Learned estimates of DFT results for materials that may not exist:

compound, symmetry, theory, vibrational free energy (200 K) [meV/atom]
TlVB2O6, No. 33, ML-r²SCAN, 81.6
V6Co7Os7O39, C2/m, ML-r²SCAN+U, 63.9
Mn2Mo3S8, No. 186, ML-r²SCAN+U, 35.6
Ti2GaGe3, No. 38, ML-r²SCAN, 16.4
Mg2SnO4, No. 55, ML-r²SCAN, 63.6
Ba6TeSe2S3, No. 12, ML-r²SCAN+rVV10, -14.7
CsCuHfTe2S, Cmcm, ML-r²SCAN, -13.6
Fr2HgPb, No. 63, ML-r²SCAN, -46.0
HgCl, F-43m, ML-r²SCAN+rVV10, -31.5
Li4RaB2N4, No. 15, ML-r²SCAN, 77.1
Cs5CuGaSb3, No. 160, ML-r²SCAN+rVV10, -38.9
AgSbSe2, No. 15, ML-r²SCAN+rVV10, -21.6
BaCa2Ga6O12, No. 40, ML-r²SCAN, 52.6
Fe(SeO3)2, No. 14, ML-r²SCAN+U, 55.6
ordered CrSe1.5Te0.5, No. 156, ML-r²SCAN+rVV10, 8.2
RaPtF6, No. 163, ML-r²SCAN, 29.7